Calculated results with some random noise added

{"formula": "theta-alumina", "case": "V_O–V_Al complex", "xc": "approximate hybrid DFT (HSE06)", "transition level ε(0/+1) measured down from the CBM [eV]": 5.57}
{"formula": "zinc-blende ZnS", "sg": "F-43m", "case": "H_i–Ag_Zn complex", "xc": "approximate hybrid DFT (HSE06)", "complex binding energy (energy released on pairing) for (Ag_Zn-H_i)^{•} from Ag_Zn^{×} + H_i^{•} [eV]": 0.63}
{"formula": "monoclinic HfO2", "sg": "P21/c", "case": "Ca on Hf's site next to Mg on Hf's site", "xc": "approximate hybrid DFT (HSE06)", "remark": "the host may rearrange around Ca_Hf–Mg_Hf(0); the host may rearrange around Ca_Hf–Mg_Hf(-2)", "transition level ε(-2/0) measured from the VBM [eV]": 1.3}
{"formula": "zinc-blende GaP", "sg": "F-43m", "case": "O on P's site next to a vacancy of Ga", "xc": "approximate hybrid DFT (HSE06)", "transition level ε(-2/-1) measured from the VBM [eV]": 0.55}
{"formula": "TiO2", "sg": "P42/mnm", "case": "Ru migration by the interstitial mechanism, rutile, charge +2", "xc": "approximate DFT (r2SCAN)", "remark": "The test that the top is a first-order saddle didn't settle", "migration energy barrier along the [0 0 1] direction [eV]": 2.97}
{"formula": "α-quartz SiO2", "sg": "P3221", "case": "C on O's site next to P on Si's site", "xc": "approximate hybrid DFT (HSE06)", "remark": "the host may rearrange around C_O–P_Si(+3); C_O–P_Si(+3) may not be converged", "transition level ε(+1/+3) measured down from the CBM [eV]": 6.89}
{"formula": "aluminum nitride", "case": "Ca hopping between interstitial positions, doubly positive", "xc": "approximate hybrid DFT (HSE06)", "ΔE_m for migration in the (0 0 1) plane [eV]": 0.69}
{"formula": "4H-silicon carbide", "sg": "P63mc", "case": "F_i–Al_Si complex", "xc": "approximate hybrid DFT (HSE06)", "complex binding energy (energy released on pairing) for (Al_Si-F_i)^{×} from Al_Si′ + F_i^{•} [eV]": 0.8}
{"formula": "wurtzite GaN", "sg": "P63mc", "case": "Ca on Ga's site next to Mg on Ga's site", "xc": "approximate hybrid DFT (HSE06)", "complex binding energy (energy released on pairing) for (Ca_Ga-Mg_Ga)′′ from Ca_Ga′ + Mg_Ga′ [eV]": 0.09}
{"formula": "MgO", "sg": "Fm-3m", "case": "B on Mg's site next to a vacancy of Mg", "xc": "approximate hybrid DFT (HSE06)", "remark": "at or just beyond a band edge in HSE06", "transition level ε(-3/-1) measured from the VBM [eV]": 6.48}
{"formula": "cubic indium oxide", "case": "C_O–C_O complex", "xc": "approximate hybrid DFT (HSE06)", "remark": "a level of C_O–C_O may be missing", "complex binding energy (energy released on pairing) for (C_O-C_O)^{••} from C_O^{••} + C_O^{••} + 2 e⁻ [eV]": 5.19}
{"formula": "beta-gallium oxide", "sg": "C2/m", "case": "Si_Ga–Li_Ga complex", "xc": "approximate hybrid DFT (HSE06)", "complex binding energy (energy released on pairing) for neutral pair from neutral constituents [eV]": 3.22}
{"formula": "2H-MoS2", "sg": "P63/mmc", "case": "F on S's site next to Nb on Mo's site", "xc": "approximate hybrid DFT (HSE06)", "complex binding energy (energy released on pairing) for Fermi energy at the conduction band edge [eV]": 0.38}
{"formula": "beta-Si3N4", "sg": "P63/m", "case": "Hf on Si's site next to Hf on Si's site", "xc": "approximate hybrid DFT (HSE06)", "transition level ε(-2/-1) measured from the VBM [eV]": 4.63}
{"formula": "silicon", "case": "Bi_Si–Au_Si complex", "xc": "approximate hybrid DFT (HSE06)", "complex binding energy (energy released on pairing) for (Au_Si-Bi_Si)^{•} from Au_Si^{×} + Bi_Si^{•} [eV]": 0.22}
{"formula": "indium phosphide", "case": "Zn_In–Sn_In complex", "xc": "approximate hybrid DFT (HSE06)", "complex binding energy (energy released on pairing) for Fermi energy at mid-gap [eV]": 0.15}
{"formula": "zirconia", "sg": "P21/c", "case": "Co hopping between interstitial positions, monoclinic, doubly positive, unpaired electrons: 1", "xc": "approximate DFT (r2SCAN)", "remark": "If the spin changes on the way, to 3 unpaired electrons, the barrier in r2SCAN could be as low as 2.90 eV; If the spin changes on the way, to 3 unpaired electrons, the barrier in HSE06 could be as low as 2.59 eV", "migration energy barrier along the [1 0 1] direction [eV]": 3.52}
{"formula": "HZO", "sg": "Pc", "case": "Sr_Hf–Ga_Hf complex, ordered alloy", "xc": "approximate hybrid DFT (HSE06)", "remark": "the host may rearrange around Ga_Hf–Sr_Hf(-1)", "transition level ε(-3/-1) measured from the VBM [eV]": 1.81}
{"formula": "IGZO", "sg": "P2/m", "case": "V_O–Sn_Ga complex, ordered alloy", "xc": "approximate hybrid DFT (HSE06)", "complex binding energy (energy released on pairing) for (Sn_Ga-V_O)^{•••} from Sn_Ga^{•} + V_O^{••} [eV]": -1.8}
{"formula": "ZrSiO4", "sg": "I41/amd", "case": "F migration by the vacancy mechanism, zircon-type, on O's site, paired with a vacancy of O, charge +1", "xc": "approximate hybrid DFT (HSE06)", "remark": "At the highest saddle the closed shell isn't the lowest electronic state", "3D migration barrier [eV]": 4.43}
{"formula": "cubic diamond (carbon)", "case": "P_C–B_C complex", "xc": "approximate hybrid DFT (HSE06)", "complex binding energy (energy released on pairing) for (B_C-P_C)^{×} from B_C′ + P_C^{•} [eV]": 1.04}
{"formula": "silver", "case": "diffusion of Ag-site Sn via Ag vacancies", "xc": "approximate DFT (r2SCAN)", "3D migration barrier [eV]": 0.52}
{"formula": "zinc oxide", "case": "V_Zn–F_O complex", "xc": "approximate hybrid DFT (HSE06)", "complex binding energy (energy released on pairing) for Fermi energy at the conduction band edge [eV]": 2.01}